Machine-learning estimates, not calculations

{"compound": "P4/mmm TaRu(101) on Fd-3m LaNi2(110)", "method": "ML-r²SCAN+rVV10", "work of interfacial separation [J/m^2]": 3.8}
{"compound": "Mg(0001) on ZrO2(110) (polar orthorhombic hafnia structure)", "method": "ML-r²SCAN+rVV10", "remark": "this method failed a lab check: a work of adhesion's change between two substrates", "work of separation (WoS) [J/m^2]": 1.1}
{"compound": "β-Mo2N (101)/cubic NaCl (100) junction", "method": "ML-r²SCAN+rVV10", "remark": "this method failed a lab check: work of separation", "work of interfacial separation [J/m^2]": 0.8}
{"compound": "monoclinic ZrTe3 (001)/cubic ZrOS (110) junction", "method": "ML-r²SCAN+rVV10", "remark": "this method failed a lab check: work of separation", "work of interfacial separation [J/m^2]": 0.4}
{"compound": "bcc W (110)/B2 HoRh (110) junction", "method": "ML-r²SCAN+rVV10", "work of interfacial separation [J/m^2]": 3.7}
{"compound": "rhombohedral Ti5Al2C3 (0001)/cubic CeO2 (110) junction", "method": "ML-r²SCAN+rVV10", "remark": "this method failed a lab check: work of separation", "work of interfacial separation [J/m^2]": 3.4}
{"compound": "hexagonal SrPd5 (0001)/bcc Mo (100) junction", "method": "ML-r²SCAN+rVV10", "work of interfacial separation [J/m^2]": 4.6}
{"compound": "trigonal Sb2Te (0001)/hexagonal LiO (10-10) junction", "method": "ML-r²SCAN+rVV10", "remark": "this method failed a lab check: work of separation", "work of interfacial separation [J/m^2]": 0.3}
{"compound": "Pnma TiSi(110) on P-6m2 MoP(10-10)", "method": "ML-r²SCAN+rVV10", "work of interfacial separation [J/m^2]": 2.7}
{"compound": "C2/m Pt3Si(10-1) on P63/mmc Mg(0001)", "method": "ML-r²SCAN+rVV10", "work of interfacial separation [J/m^2]": 3}
{"compound": "hexagonal TaB2 (0001)/MAX-phase Ti2AlN (0001) junction", "method": "ML-r²SCAN+rVV10", "work of interfacial separation [J/m^2]": 7.5}
{"compound": "α-Ga (100)/hexagonal VB2 (10-11) junction", "method": "ML-r²SCAN+rVV10", "work of interfacial separation [J/m^2]": 2}
{"compound": "bcc V (110)/orthorhombic HfSi (001) junction", "method": "ML-r²SCAN+rVV10", "work of interfacial separation [J/m^2]": 3.7}
{"compound": "P-6m2 WN(10-10) on Fd-3m ZnGa2O4(110)", "method": "ML-r²SCAN+rVV10", "remark": "this method failed a lab check: work of separation", "work of interfacial separation [J/m^2]": 1.3}
{"compound": "interface between Hf (0001) and Al-terminated Ta2AlC (0001)", "method": "ML-r²SCAN+rVV10", "remark": "this method has passed no lab check, and failed one on pairs that react", "work of separation (WoS) [J/m^2]": 3.8}
{"compound": "tetragonal W5Si3 (110)/cubic CsAu (110) junction", "method": "ML-r²SCAN+rVV10", "remark": "this method failed a lab check: work of separation", "work of interfacial separation [J/m^2]": 1.4}